Values estimated by a neural network for possibly hypothetical materials:

Au(001) on a B-terminated AlB2(0001) substrate by ML-r2SCAN+rVV10 => interface spacing 2.0 Å